Surrogate-model predictions

Sn on C's site next to Sn on Si's site in 4H-SiC was studied in ML-predicted HSE06, where its energy lowering upon pairing, Sn_C(+2) + Sn_Si(0) → Sn_C–Sn_Si(+2) equals -0.11 eV.
Within ML-predicted HSE06, Sn on Ga's site next to Te on O's site in β-Ga2O3 (remark: shallow levels aren't counted) is found to have a +5/+3 charge-state transition energy above the VBM of 0.54 eV.
Within ML-predicted HSE06, La on the Ga site beside substitutional C on the N sublattice in hexagonal GaN is found to have a binding energy (positive if they attract) (C_N(+1) + La_Ga(+1) + h⁺ → C_N–La_Ga(+3)) of 1.32 eV.
Within estimated HSE06, interstitial Li next to interstitial vanadium (V, which isn't a vacancy) in monoclinic HfO2 [P21/c] is found to have a binding energy (positive means attraction) for Li_{i}• + vanadium_{i}× ⇌ (Li_{i}–vanadium_{i})• of 0.19 eV.